At the ML-r2SCAN level, Hf7SnO16 in P21 shows a formation energy from the elements of -3.55 eV/atom.
According to ML-r2SCAN, Cr4InCo3Ag2Se14 in I4/mmm, no. 139 has a formation energy from the elements of -0.49 eV/atom.